{"compound": "tetragonal AlGaAs2(100) [zincblende (110)] on cubic AlAs(110)", "method": "ML-r2SCAN+rVV10 with HSE06 band edges", "valence offset (film less substrate) [eV]": 0.35}